Estimated by a model fitted to DFT

NdSe (100) on top of YPd3 (111); estimated r2SCAN+rVV10; work of separation (WoS): 1.97 J/m²
Au (110) on top of cubic PbTiO3 (100); estimated r2SCAN+rVV10 (remark: this method failed a lab check: work of separation); work of separation (WoS): 0.9 J/m²